Properties predicted by machine learning for materials that may not exist

Sc3In on Si(111) was studied in ML-DFT (r2SCAN), where its interface energy equals -0.61 J/m².
amorphous W0.46Ti0.43Ta0.11 was studied in ML-DFT (r2SCAN) (remark: a learned potential made the glass), where its density equals 12.46 g/cm³.